Surrogate-model predictions

According to ML-estimated HSE06, interstitial Fe (Fe_i) diffusion in garnet Y3Al5O12 (charge state +1) has a migration barrier of 0.56 eV. According to ML-predicted HSE06, the Se-Ni pair (Se_Ge–Ni_i) in Ge (remark: shallow levels aren't counted) has a transition level above valence band (+1/0) of 0.74 eV. According to estimated HSE06, F on As's site next to P on As's site in zinc-blende GaAs (space group F-43m) (remark: shallow levels aren't counted) has a transition level above valence band (+2/0) of 0.64 eV. According to surrogate HSE06, a vacancy of N next to interstitial Cl in wurtzite AlN (space group P63mc) has a binding energy (positive if they attract) (v_N(0) + Cl_i(-1) → v_N–Cl_i(-1)) of 1.81 eV. At the estimated HSE06 level, the C-Nb pair (C_Si–Nb_Si) in α-quartz SiO2 shows a binding energy (positive if they attract) (Fermi level at the conduction band's bottom) of 1.28 eV. At the surrogate HSE06 level, the Nb-O pair (Nb_Zr–O_Zr) in monoclinic ZrO2 (remark: shallow levels aren't counted) shows a transition level below conduction band (-4/-5) of 0.3 eV. At the ML-estimated HSE06 level, the S-Si pair (S_O–Si_In) in c-In2O3 shows a binding energy (positive if they attract) (S_O(+2) + Si_In(+1) → S_O–Si_In(+3)) of 0.49 eV. At the ML-estimated HSE06 level, the Cu-Li pair (Cu_Hf–Li_i) in polar orthorhombic HfO2 (space group Pca21) shows a binding energy (positive if they attract) (Cu_Hf(-1) + Li_i(+1) → Cu_Hf–Li_i(0)) of 1.17 eV.